Approximate values from a learned model (not simulated directly):

Crystal, Symmetry, Theory, Bulk modulus B0 [GPa]
Li2VBr4, Cmmm, ML-r2SCAN+U, 21.9